# Values estimated by a neural network for materials that may not exist (not first-principles results)

Calculations on BaHfH$_2$Cl$_8$ in P-1 with ML-HSE06 yield an estimated band-gap energy of 5.25 eV.